## amorphous Ge₀.₄₂W₀.₃₃Sn₀.₂₅O₂.₃₃
ML-r2SCAN+rVV10 results
remark: a learned potential made the glass
density ρ: 5.04 g/cm3

## Sr₃CaNi₂Mo₂O₁₂ (P1)
ML-HSE06 results
high-frequency relative permittivity: 4.66

## Rh₂O(SeO₃)₂ (P1̄)
ML-HSE06+D3 results
estimated VBM–CBM gap: 2.79 eV

## a-AlO₁.₀₉N₀.₂₇/Si
ML-r2SCAN with hybrid band edges results
remark: a learned potential made the glass; this method failed a lab check
conduction band lineup (Al₁O₁.₀₉N₀.₂₇ measured from Si): 1.29 eV